These calculated values have been blurred a little, so none is exact.

Applied to a pair made of carbon-site phosphorus and silicon-site arsenic (P_C–As_Si) in 4H-SiC (#186) (remark: As_Si–P_C(+2) can rearrange into a lower defect), approximate HSE gives the metastable transition level above valence band (+2/+1) as 2.4 eV.
Estimated metastable transition level above valence band (+2/+1) for a pair made of a gallium self-interstitial and gallium-site aluminum (Ga_i–Al_Ga) in wurtzite GaN (remark: the host may rearrange around Al_Ga–Ga_i(+1)) (approximate r²SCAN): about 1.15 eV.
In this work, the metastable transition level above valence band (0/-1) for a pair made of hydrogen in an interstitial position and a vacant nitrogen site (H_i–Va_N) in Si2N2O (#36) (remark: v_N–H_i(0) can rearrange into a lower defect; v_N–H_i can rearrange into a lower defect) at the approximate HSE level is about 5.70 eV.
We report the approximate HSE metastable transition level above valence band (+2/+1) for a pair made of a vacant nitrogen site and nitrogen-site oxygen (Va_N–O_N) in c-BN (remark: O_N–v_N can rearrange into a lower defect) as about 3.04 eV.
The metastable transition level above valence band (-1/-2) that approximate HSE assigns to a pair made of zirconium-site yttrium and oxygen-site fluorine (Y_Zr–F_O) in ZrSiO4 (#141) (remark: the host may rearrange around F_O–Y_Zr(-2)) is about 5.52 eV.
Here the metastable transition level above valence band (+1/0) for a pair made of nitrogen-site sulfur and aluminum-site germanium (S_N–Ge_Al) in wurtzite AlN (#186) is given by approximate PBE0 as about 4.36 eV.
Using approximate HSE, we find that the metastable transition level above valence band (0/-1) for Li on Zn's site next to Li on Zn's site in zinc-blende ZnSe (F-43m) is 0.30 eV.
Estimated metastable transition level above valence band (+1/0) for a pair made of hydrogen in an interstitial position and gallium-site tin (H_i–Sn_Ga) in hexagonal GaN (approximate r²SCAN): about 0.9 eV.
Approximate r²SCAN puts the metastable transition level above valence band (+5/+4) for a pair made of hafnium-site tungsten and oxygen-site carbon (W_Hf–C_O) in HfZrO4 (#7, ordered alloy) at about 1.04 eV.
With exchange and correlation described by approximate HSE, the metastable transition level above valence band (+2/+1) for Cl on O's site next to Si on Al's site in alpha-Al2O3 (R-3c) is 6.6 eV.
Evaluating the metastable transition level above valence band (0/-1) for a pair made of sulfur-site nitrogen and sulfur-site nitrogen (N_S–N_S) in 2H-MoS2 (#194) with approximate r²SCAN gives 0.30 eV.
The metastable transition level above valence band (-2/-3) for C on O's site next to interstitial H in HfO2 (Pca21), according to approximate r²SCAN, is 3.23 eV.
The entry for a pair made of oxygen in an interstitial position and silicon-site arsenic (O_i–As_Si) in 4H-SiC (#186) records the approximate r²SCAN metastable transition level above valence band (+1/0) as 2.58 eV.
For a pair made of fluorine in an interstitial position and zirconium-site calcium (F_i–Ca_Zr) in monoclinic ZrO2 (remark: Ca_Zr–F_i can rearrange into a lower defect), approximate HSE gives the metastable transition level above valence band (-2/-3) as 1.10 eV.
The short answer is that the approximate r²SCAN metastable transition level above valence band (+2/+1) for a pair made of aluminum-site titanium and aluminum-site carbon (Ti_Al–C_Al) in alpha-Al2O3 (#167) is 3.29 eV.
For a pair made of gallium-site tin and nitrogen-site oxygen (Sn_Ga–O_N) in wurtzite GaN, approximate HSE gives the metastable transition level above valence band (+2/+1) as 2.23 eV.
